Within ML-r2SCAN+rVV10 with HSE06 band edges, Cu(111)/fluorite-structured PbF₂(111) is found to have an electron barrier of 2.34 eV.
TiN(001)/berlinite-structured GaPO₄(011̄2) was studied in ML-r2SCAN+rVV10 with HSE06 band edges, where its electron barrier equals 1.82 eV.